Within ML-r²SCAN+rVV10, KAlF4(001) on top of MoP(10-10) (remark: this method failed a lab check) is found to have a work of separation of 0.24 J/m².
Within ML-DFT-r2SCAN, largely disordered ReY deposited on a-HfO2, interfacial oxygen 7 nm⁻² (remark: a learned potential made the glass) is found to have a unrelaxed work of separation of 3.73 J/m².
Within ML-DFT-HSE06, Si on B's site in BaAl(BO3)Cl2 in P-62c (remark: further charges may be stable) is found to have a transition level above valence band (0/-1) of 4.96 eV.
Within ML-DFT-r2SCAN, hexagonal RuCa6Te2 in #189 is found to have a phonon-limited resistivity at 300 K of 102 μΩ cm.
Within ML-r²SCAN+rVV10, tetragonal V2GaGe2 in #139 is found to have a predicted band gap of 0.00 eV.
Within ML-r²SCAN+rVV10 with HSE06 band edges, Sn on In's site in In3AlSb4 in I-42m (remark: further charges may be stable) is found to have a transition level above valence band (+1/0) of 0.83 eV.
The (0001) surface of rhombohedral BaTl2Te2 in #166 was studied in ML-r²SCAN+rVV10, where its ionization energy equals 4.07 eV.
Within an ML model of the study of adsorption in HSE06+D4 (starting from r²SCAN's structures), the (123) surface of Hf3Ir4Ga7 in Immm is found to have an adsorption energy of CO by HSE06+D4 of -2.14 eV.
trigonal RhKS2 in #164 was studied in ML-DFT-r2SCAN, where its formation energy equals -0.96 eV per atom.
Within ML-DFT-r2SCAN, the C–H antisite pair in monoclinic C6H7NS in #7 (charge: 0) is found to have an energy to exchange two nearby atoms of 0.89 eV.
amorphous Si7Te61Se32 was studied in ML-r²SCAN with HSE06's shift (remark: a learned potential made the glass; this method failed a lab check), where its predicted Tauc gap equals 0.69 eV.
Within ML-DFT-r2SCAN, tetragonal ErNaF4 in #141 is found to have a bulk modulus of 83 GPa.